Properties predicted by machine learning for real and hypothetical materials (not simulated directly)

| Crystal | Method | Valence offset (film less substrate) [eV] |
|---|---|---|
| film of hexagonal AlN(10-10) on trigonal La2O3(0001) | ML-r2SCAN+rVV10 with HSE06 band edges | 0.76 |
| film of orthorhombic V2MoO8(010) on rhombohedral CaPtF6(01-12) | ML-r2SCAN+rVV10 with HSE06 band edges | 0.87 |